Estimated by a model fitted to DFT

Crystal, Space group, Case, Method, Result
wurtzite BeO, -, Mg_Be-Mg_Be complex, ML-estimated HSE06, "complex binding energy, Mg_Be(0) + Mg_Be(+1) → Mg_Be–Mg_Be(+1) 0.22 eV"
zinc-blende BN, -, Na interstitial beside a vacant N site, ML-predicted HSE06, binding energy (positive if they attract) (Fermi level at the conduction band's bottom) 3.9 eV
wurtzite GaN, -, substitutional S on the N site in the first coordination shell of a vacancy left by a missing N atom, surrogate HSE06, fixed-charge binding energy (q = 0) 1.03 eV
C, Fd-3m, Ga on C's site next to N on C's site, ML-HSE06, binding energy (positive if they attract) (Ga_C(-1) + N_C(-1) → Ga_C–N_C(-2)) 1.02 eV
corundum (Al2O3), -, Be_Al-C_O pair, ML-predicted HSE06, charge-conserving binding energy for Be_Al(-1) + C_O(+4) → Be_Al–C_O(+3) 3.94 eV
hexagonal La2O3, P-3m1, P on O's site next to Ta on La's site, ML-HSE06, binding energy (positive if they attract) (between neutral defects) 2.84 eV
α-quartz SiO2, -, nearest-neighbour configuration of one Cu atom in an interstitial position and Na at an interstitial site, ML-HSE06, charge-conserving binding energy for Cu_i(+2) + Na_i(+1) → Cu_i–Na_i(+3) -1.44 eV
InGaZnO4, P2/m, "N_O-W_Zn pair, an ordered alloy", ML-HSE06, E_B (neutral) 1.84 eV
HfZrO4, Pc, "interstitial Zr beside a Be atom occupying a Hf site, an ordered alloy", surrogate HSE06, "binding energy, neutral complex from neutral partners 8.67 eV"
bixbyite In2O3, Ia-3, substitutional W on the In sublattice paired with a Cu_i interstitial, estimated HSE06, defect-pair binding energy for W_In(+3) + Cu_i(+1) + 2 e⁻ → W_In–Cu_i(+2) -0.13 eV
zinc-blende GaP, F-43m, La on Ga's site next to Mn on Ga's site, ML-estimated HSE06, fixed-charge binding energy (q = 0) 0.25 eV
wurtzite AlN, P63mc, first-neighbour pair formed by As at a site normally held by N and a single P atom replacing Al, estimated HSE06, binding energy (positive if they attract) (Fermi level at the valence band's top) -1.35 eV
"In0.5Ga0.5As, with In and Ga in alternate (001) planes (the real alloy is mostly random)", -, substitutional lithium on the indium sublattice paired with interstitial hydrogen, ML-HSE06, Fermi-level-dependent binding energy at mid-gap 1.14 eV
ZB InP, -, V_In vacancy beside Cl in place of one P atom, estimated HSE06, binding energy in the neutral charge state 3.33 eV
4H-SiC, -, single Be atom replacing Si next to the Pd_Si substitutional defect, ML-predicted HSE06, binding energy when E_F lies at the conduction band's bottom -1.42 eV
zinc-blende GaSb, F-43m, In on the Ga sublattice and one Cl atom in place of a host Sb atom side by side, surrogate HSE06, charge-conserving binding energy for Cl_Sb(+1) + In_Ga(0) → Cl_Sb–In_Ga(+1) 0.38 eV
HfO2, Pca21, K interstitial paired with a single Fe interstitial at nearest-neighbour distance, ML-estimated HSE06, binding energy for Fe_i(+1) + K_i(+1) → Fe_i–K_i(+2) -0.06 eV
quartz-type GeO2, -, As_O substitutional defect in the first coordination shell of Ti at a site normally held by Ge, estimated HSE06, association energy for As_O(+3) + Ti_Ge(+1) + h⁺ → As_O–Ti_Ge(+5) 1.77 eV
beta-Si3N4, P63/m, substitutional In on the Si site paired with substitutional Al on the Si site at nearest-neighbour distance, ML-HSE06, defect-pair binding energy for Al_Si(0) + In_Si(0) → Al_Si–In_Si(0) 0.37 eV
2H-MoS2, -, Hf in place of one Mo atom next to interstitial Na, surrogate HSE06, binding energy (positive if they attract) (Fermi level at the conduction band's bottom) 0.86 eV
zinc-blende GaAs, F-43m, 1NN complex of a single Hf atom replacing Ga with a single Se atom replacing As, ML-estimated HSE06, fixed-charge binding energy for Hf_Ga(+1) + Se_As(+1) + 2 e⁻ → Hf_Ga–Se_As(0) 0.14 eV
ZrSiO4, I41/amd, W_Zr-V_O pair, ML-HSE06, pair binding energy at total charge -2 1.69 eV
cuprite Cu2O, -, scandium substituting for copper beside manganese in place of one copper atom, surrogate HSE06, fixed-charge binding energy for Mn_Cu(0) + Sc_Cu(+1) → Mn_Cu–Sc_Cu(+1) 0.4 eV
zinc-blende AlAs, -, Ge substituting for Al with the Fe_Al substitutional defect as its nearest neighbour, ML-predicted HSE06, binding energy (positive if they attract) (between neutral defects) 1.48 eV
cubic Y2O3, Ia-3, Na atom at an interstitial site beside a P_O substitution, ML-HSE06, binding energy (positive if they attract) (between neutral defects) 3.25 eV
fluorite CaF2, -, nearest-neighbor pair of substitutional Y on the Ca sublattice and Sc on the Ca site, estimated HSE06, charge-neutral pair binding energy 1.14 eV
tetragonal SrTiO3, I4/mcm, substitutional gallium on the strontium sublattice paired with a nickel atom at an interstitial site, ML-HSE06, binding energy (positive if they attract) (Ga_Sr(+1) + Ni_i(0) → Ga_Sr–Ni_i(+1)) 0.67 eV
monoclinic ZrO2, -, interstitial Ni directly beside Sr occupying one Zr site, ML-HSE06, binding energy in the neutral charge state 4.1 eV
rhombohedral LaAlO3, R-3c, Ge on La's site next to Mg on La's site, ML-HSE06, Fermi-level-dependent binding energy at the conduction band's bottom -0.05 eV
2H-WS2, P63/mmc, vacancy on the S sublattice immediately neighbouring Mn at an interstitial site, ML-HSE06, binding energy for all-neutral constituents 2.18 eV
zinc-blende ZnTe, -, Cr_i defect next to Zr occupying one Zn site, ML-HSE06, fixed-charge binding energy for Zr_Zn(+2) + Cr_i(0) → Zr_Zn–Cr_i(+2) 0.36 eV
zinc-blende SiGe, F-43m, "B_Si-K_Si pair, an ordered alloy", ML-estimated HSE06, binding energy of the neutral pair 1.07 eV